Calculated results with some random noise added

## α-Al₂O₃, Cuᵢ-La_Al complex
approximate HSE results
pairing energy for neutral defects (positive means attraction): 0.53 eV

## beta-Ga2O3 in C2/m, Mg on Ga's site next to Zn on Ga's site
approximate HSE results
pairing energy for Mg_Ga′ + Zn_Ga′ → (Mg_Ga–Zn_Ga)′′ (positive means attraction): -0.71 eV

## GaAs, Hᵢ-S_As complex
approximate HSE results
pairing energy for S_As• + Hᵢ′ → (S_As–Hᵢ)× (positive means attraction): 0.97 eV

## GaN, Li_Ga-Ca_Ga complex
approximate HSE results
pairing energy for Ca_Ga′ + Li_Ga′′ → (Ca_Ga–Li_Ga)′′′ (positive means attraction): -0.98 eV

## monoclinic ZrO₂, Mg_Zr-Cl_O complex
approximate HSE results
remark: the host may rearrange around Cl_O(+3)
pairing energy for Cl_O••• + Mg_Zr× → (Cl_O–Mg_Zr)••• (positive means attraction): 1.3 eV

## monoclinic HfO₂ in P2₁/c, N_O-Al_Hf complex
approximate HSE results
pairing energy for Al_Hf′ + N_O•••• → (Al_Hf–N_O)••• (positive means attraction): 3.04 eV

## ZrSiO₄ in I4₁/amd, Vac_O-F_O complex
approximate HSE results
pairing energy for neutral defects (positive means attraction): 0.38 eV

## HfZrO₄ in Pc, Sc_Hf-Mg_Hf complex, ordered alloy structure
approximate HSE results
remark: the host may rearrange around Mg_Hf–Sc_Hf(0); the host may rearrange around Mg_Hf(+1); a lower state of Mg_Hf(+1) may be missing
pairing energy for Mg_Hf• + Sc_Hf′ → (Mg_Hf–Sc_Hf)× (positive means attraction): 1.25 eV

## 4H-SiC in P63mc, As on Si's site next to interstitial C
approximate HSE results
pairing energy for As_Si• + Cᵢ• → (As_Si–Cᵢ)•• (positive means attraction): -0.85 eV

## rutile TiO₂, Vac_O-F_O complex
approximate HSE results
remark: sensitive to the host's soft mode
pairing energy for Fermi level at the host's own trapped electron's level (positive means attraction): 0.06 eV

## diamond cubic Si in Fd-3m, Sb on Si's site next to interstitial H
approximate HSE results
pairing energy for neutral defects (positive means attraction): 2.05 eV

## β-Si₃N₄, P_Si-O_N complex
approximate HSE results
remark: the host may rearrange around O_N(-1)
pairing energy for O_N′ + P_Si′ → (O_N–P_Si)′′ (positive means attraction): 2.1 eV

## InGaZnO4 in P2/m, Al on Ga's site next to a vacancy of O, an ordered alloy
approximate HSE results
pairing energy for neutral defects (positive means attraction): -0.26 eV

## Ge, C_Ge-As_Ge complex
approximate HSE results
pairing energy for n-type limit, E_F = E_c (positive means attraction): -0.18 eV

## fluorite CaF₂, Na_Ca-Na_Ca complex
approximate HSE results
pairing energy for Na_Ca× + Na_Ca• → (Na_Ca–Na_Ca)• (positive means attraction): 0.25 eV

## α-quartz SiO₂, Fᵢ-N_O complex
approximate HSE results
remark: N_O–F_i can rearrange into a lower defect; F_i can rearrange into a lower defect
pairing energy for N_O× + Fᵢ′ → (N_O–Fᵢ)′ (positive means attraction): 0.05 eV

## GaSb, Vac_Ga-Be_Ga complex
approximate HSE results
remark: Be_Ga–v_Ga(-1) may not be converged
pairing energy for neutral defects (positive means attraction): 0.05 eV

## tetragonal SrTiO3 in I4/mcm, Nb on Ti's site next to a vacancy of Sr
approximate HSE results
remark: sensitive to the host's soft mode; the perfect host can distort, which the reference lacks
pairing energy for E_F = E_v + E_g/2 (positive means attraction): 0.16 eV

## cubic Y₂O₃ in Ia-3, Si_Y-Al_Y complex
approximate HSE results
remark: the host may rearrange around Al_Y–Si_Y(+3)
pairing energy for Al_Y• + Si_Y•• → (Al_Y–Si_Y)••• (positive means attraction): 0.43 eV

## zinc-blende SiGe, Vac_Ge-B_Si complex, ordered alloy structure
approximate HSE results
remark: B_Si–v_Ge(0) can rearrange into a lower defect; B_Si(-1) can rearrange into a lower defect; v_Ge(0) can rearrange into a lower defect
pairing energy for neutral defects (positive means attraction): 0.47 eV

## bixbyite In₂O₃ in Ia-3, Fᵢ-C_O complex
approximate HSE results
remark: C_O–F_i(+2) can rearrange into a lower defect; the host may rearrange around C_O(+4); F_i can rearrange into a lower defect
pairing energy for C_O•••• + Fᵢ′ + e⁻ → (C_O–Fᵢ)•• (positive means attraction): 1.78 eV

## wurtzite ZnO in P63mc, Mg on Zn's site next to Na on Zn's site
approximate HSE results
remark: a level of Na_Zn may be missing
pairing energy for Mg_Zn× + Na_Zn′ → (Mg_Zn–Na_Zn)′ (positive means attraction): 0.25 eV

## AlN, Vac_N-Zr_Al complex
approximate HSE results
pairing energy for Zr_Al• + Vac_N• → (Zr_Al–Vac_N)•• (positive means attraction): 0.1 eV

## cubic Sc₂O₃ in Ia-3, F_O-Al_Sc complex
approximate HSE results
pairing energy for E_F = E_v + E_g/2 (positive means attraction): 0 eV